{"formula": "amorphous Se65La27Zr8 oxide", "xc": "ML-r2SCAN+rVV10", "remark": "a learned potential made the glass", "Young's modulus [GPa]": 46}
{"formula": "amorphous H45Ni55 (1.629 g/cc)", "xc": "ML-r2SCAN+rVV10", "remark": "a learned potential made the glass", "Young's modulus [GPa]": 82}
{"formula": "amorphous Cu46Si54", "xc": "ML-r2SCAN meta-GGA", "remark": "a learned potential made the glass; the modulus is about 15% above a fully relaxed glass's", "Young's modulus [GPa]": 102}
{"formula": "amorphous Al0.49Zr0.37Si0.14O1.755", "xc": "ML-r2SCAN+rVV10", "remark": "a learned potential made the glass", "Young's modulus [GPa]": 131}